At the ML-r2SCAN+rVV10 level, In<sub>8</sub>W<sub>7</sub>Se<sub>14</sub>S<sub>8</sub> (R3) shows a hole mass of 1.37 m_e.
At the ML-r²SCAN level, Zr<sub>4</sub>NbNi<sub>4</sub> (Pmn2<sub>1</sub>) shows a phonon-limited resistivity at 300 K of 94 μΩ cm.